Estimated by a model fitted to DFT

estimated r2SCAN+rVV10 predicts that cubic Ca₂Nb₂O₇(110) with a monoclinic Ba₂TiO₄(101̄) overlayer has an interfacial work of separation of 1.1 J/m².